Approximate values: calculated results with some random noise added.

Checked the approximate r2SCAN (VASP, relaxed) shift of the electron barrier for Se for Si in plane 3 (site 1, with 3 Ge and 1 Si as neighbours) at a contact of amorphous Ti0.33(Si,Ge)0.67 on Si0.5Ge0.5, sample 4 and got about -0.5 eV.
The predicted segregation energy from the bulk for gallium replacing silicon at site 1 (surrounded by 3 Ge and 1 Si) in atomic layer 3 of sample 4 of an amorphous Ti0.50(Si,Ge)0.50 contact on Si0.5Ge0.5, using approximate HSE06 + SOC, is about -1.0 eV.
Density functional theory with approximate PBE0 puts the binding energy (positive if they attract) (La_Hf(-1) + Ti_Hf(-1) → La_Hf–Ti_Hf(-2)) for the lanthanum–titanium complex (La_Hf–Ti_Hf) in hafnon (hafnium silicate) at -0.53 eV.
Evaluating the binding energy (positive if they attract) (Mg_Zn(0) + Sn_Ga(+1) → Mg_Zn–Sn_Ga(+1)) for the magnesium–tin complex (Mg_Zn–Sn_Ga) in monoclinic IGZO (InGaZnO4) (P2/m, No. 10, ordered arrangement of the alloy atoms) with approximate r2SCAN gives about -0.12 eV.
This section concerns the carbon–titanium complex (C_O–Ti_Ga) in β-gallium oxide, whose binding energy (positive if they attract) (between neutral defects) in approximate HSE06 is 0.0 eV.
In the approximate r2SCAN+rVV10 with HSE06 band edges description of Bi2Se3 on GeSe (remark: unreliable, as it has next to no gap; this method failed a lab check: barrier for holes), the hole barrier from the lower sheet into the upper is 1.2 eV.
With exchange and correlation described by approximate HSE06, the segregation energy (from the interior of Ge) for P_Ge or P_Si at the Si0.5Ge0.5/Ge(001) heterointerface (at a coverage of 1.55 × 10¹⁴ atoms cm⁻²) (remark: the alloy is an ordered stand-in) is about -0.2 eV.
If approximate r2SCAN+rVV10 with HSE06 band edges is used for 1L-BiOCl/1L-CdPSe3, the resulting electron barrier from the lower sheet into the upper is about -1.00 eV.
With approximate HSE06, the binding energy (positive if they attract) (between neutral defects) for the chlorine–fluorine complex (Cl_O–F_O) in wurtzite zinc oxide is about -0.50 eV.
